the β-Ga2O3(010)–ScCo interface was studied in ML-r²SCAN, where its interfacial energy γ equals -1.94 J m-2.
Within ML-r²SCAN, the SiGe(001)–Co2Si interface is found to have an interfacial energy γ of 1.08 J m-2.
Ag3Sn on Ga2AsP(001) was studied in ML-r²SCAN, where its interfacial energy γ equals 0.74 J m-2.
the Ge(111)–VSb2 interface was studied in ML-r²SCAN, where its interfacial energy γ equals 0.77 J m-2.
Within ML-r²SCAN, Ca2N on diamond(110) is found to have an interfacial energy γ of 3.82 J m-2.
Within ML-r²SCAN, Ti3Sb on H-terminated diamond(110) is found to have an interfacial energy γ of 0.24 J m-2.
the InGaAs2(001)–Ta5Si3 interface was studied in ML-r²SCAN, where its interfacial energy γ equals 1.19 J m-2.
the Si(111)–ZrRuSi interface, with Al segregation was studied in ML-r²SCAN, where its interfacial energy γ equals 0.73 J m-2.
Within ML-r²SCAN, the AlP(110)–Ti2Ga3 interface is found to have an interfacial energy γ of 0.90 J m-2.
Within ML-r²SCAN, the Si(001)–NbGa3 interface, with B segregation is found to have an interfacial energy γ of 1.16 J m-2.
the InGaAs2(001)–LaPd5 interface was studied in ML-r²SCAN, where its interfacial energy γ equals -0.17 J m-2.
Within ML-r²SCAN, the ZnO(000-1)–Ru2Si interface is found to have an interfacial energy γ of 0.82 J m-2.